Wherever a method is named below, the value is a machine-learned estimate of what it would give, not a calculation or measurement. Some random noise has been added.

Based on ML-predicted HSE06, the pairwise binding energy for a single Hf interstitial and the Fe-on-Sn substitution in adjacent positions in the SnO lattice (remark: all defects neutral) is estimated at about 1.33 eV.
What does ML-predicted HSE06 give for the pairing energy (isolated neutral defects minus neutral pair, positive if bound) of the nearest-neighbour configuration of the Mn_Ti substitutional defect and the Si_Sr substitutional defect in tetragonal SrTiO3? 3.2 eV.
Property: pair stabilization energy (energy saved by combining two neutral defects into a neutral complex); system: the nearest-neighbour configuration of the O_C substitutional defect and a single Ag interstitial in 3C-SiC; ML-predicted HSE06 value: 3.0 eV.
Q: What is the ML-predicted HSE06 pair stabilization energy (energy saved by combining two neutral defects into a neutral complex) for Nb on the Al sublattice paired with Te at a site normally held by As at nearest-neighbour distance in zinc-blende AlAs? A: 0.33 eV.
Estimated complex binding energy (sum of the two neutral formation energies minus that of the neutral pair) for S on the As sublattice paired with Na at an interstitial site at nearest-neighbour distance in In0.5Ga0.5As, with In and Ga in alternate (001) planes (the real alloy is mostly random) (ML-predicted HSE06): about 0.1 eV.
For one Cl atom in place of a host Se atom and interstitial W in adjacent positions in the zinc-blende ZnSe lattice, ML-predicted HSE06 gives the binding energy (neutral pair relative to its separate neutral parts, positive if bound) as 0.2 eV.
Within ML-predicted HSE06, the binding energy (cost of moving the two defects far apart, all species neutral) for the defect formed when the Sc vacancy captures an interstitial S atom in bixbyite Sc2O3 comes to about 6.1 eV.
In this work, the binding energy for C substituting for O and Sc at a site normally held by Si side by side in α-quartz SiO2 (remark: all defects neutral) at the ML-predicted HSE06 level is about 2.0 eV.
The pair dissociation energy (energy needed to split the neutral pair into isolated neutral defects) for the nearest-neighbour pair of substitutional Mn on the Ga site and the Bi-on-O substitution in InGaZnO4, according to ML-predicted HSE06, is 0.1 eV.
According to ML-predicted HSE06, the pair binding energy (neutral charge states, negative if unbound) for the Te-on-S substitution next to a single Pd adatom in monolayer MoS2 equals about 0.2 eV.
If you need the neutral-state binding energy for TiO2 (I41/amd) containing Be occupying one Ti site and substitutional Y on the Ti site as nearest neighbours, ML-predicted HSE06 gives about 0.0 eV.
Our ML-predicted HSE06 estimate of the pair binding strength (energy by which the neutral pair lies below its separate neutral constituents) for a complex of an added B atom on top of the layer and the Zn adatom at nearest-neighbour separation in monolayer WSe2 is 1.4 eV.
In ML-predicted HSE06, the defect binding energy (pair and separate parts all uncharged, positive means bound) associated with one Ni atom in an interstitial position with Br on the As sublattice as its nearest neighbour in zinc-blende AlAs is about 0.30 eV.
Going by ML-predicted HSE06, the binding energy (energy released when two neutral defects form a neutral pair) for the 1NN complex of O at a site normally held by Sb with substitutional F on the Sb site in GaSb should be about 1.3 eV.
